Estimates from a network trained on simulations for possibly hypothetical materials (not simulated directly)

According to ML-r2SCAN with HSE06 band edges, a TiAl₂ contact to 3C-SiC(110) (remark: this method failed a lab check) has an n-type barrier height of 0.47 eV. At the ML-DFT-r2SCAN level, the AuRh₆Nb₅ (100) surface (Immm, No. 71) shows a surface energy σ of 2.24 J/m². According to ML-DFT-HSE06, the Dy₃CsSe₅ (112) surface (Pnma, No. 62) (from the bulk band edges) (remark: 4f levels left out) has an ionization energy of 5.48 eV. At the ML-r2SCAN+rVV10 level, amorphous Ge10Te82Se8 (remark: a learned potential made the glass) shows a formation energy per atom (E_form) of 0.09 eV atom⁻¹. At the ML-DFT-r2SCAN level, V_{N} (q = 0) in SmBN₂ (R-3c, No. 167) (N-rich) shows an E_f of 4.57 eV. According to ML-r2SCAN+rVV10 with HSE06 band edges, BaSnO₃(100) (Pm-3m) with a Ge₂Sb₂Te₅(0001) (P-3m1) overlayer has a hole barrier from Ge₂Sb₂Te₅ into BaSnO₃ of 1.68 eV. According to ML-r2SCAN with HSE06's shift, Si₀.₈₁La₀.₁₉O₁.₅₃N₀.₂₅ glass (remark: a learned potential made the glass; this method failed a lab check) has a predicted Tauc-plot optical bandgap of 5.69 eV. At the ML-DFT-r2SCAN level, Mn as a dilute alloying solute in niobium shows a heat of solution with respect to the pure elemental solute of 0.19 eV. According to ML-DFT-r2SCAN, a neutral C vacancy in Hf2TlC (P63/mmc) (C-rich) has an E_f of 3.79 eV. According to ML-r2SCAN and r2SCAN+rVV10, SrSn2O3 (Pnma) has a low-frequency dielectric constant of 10.5. According to ML-r2SCAN with HSE06 band edges, an Y₅Si₃ contact to CdZnTe₂(001) (remark: this method failed a lab check) has an n-type barrier height of 0.30 eV. At the ML-r2SCAN+rVV10 level, ThN(111) (Fm-3m) deposited on Pt₂Ge₃(201) (Pnma), fit 4 (remark: this method failed a lab check) shows a work of separation of 3.33 J/m².